Al2Mg3Se6 in I4122, tetragonal; ML-DFT-r2SCAN; shear modulus: 26 GPa
Rh4Ir2Tc3Ga3Y3 in P-4m2, tetragonal; ML-DFT-r2SCAN; shear modulus: 64 GPa